Machine-learning estimates, not calculations

surrogate HSE06 run on wurtzite GaN, Al_Ga-C_i complex (remark: shallow levels aren't counted) finished: 0/-1 level relative to the VBM = 2.93 eV
surrogate HSE06 run on o-HfO2 (Pca21), first-neighbour pair formed by the Cu_Hf substitutional defect and substitutional C on the O site (remark: shallow levels aren't counted) finished: ε(-2/-3) − E_V = 3.95 eV
ML-estimated HSE06 run on diamond (C), first-neighbour pair formed by one F atom in place of a host C atom and the Bi-on-C substitution (remark: shallow levels aren't counted) finished: (+1/0) level measured from the valence band maximum = 1.69 eV
ML-HSE06 run on wurtzite AlN, one K atom in place of a host Al atom paired with the Sr_Al substitutional defect at nearest-neighbour distance (remark: shallow levels aren't counted) finished: energy of the +2/+1 transition above the valence band top = 0.21 eV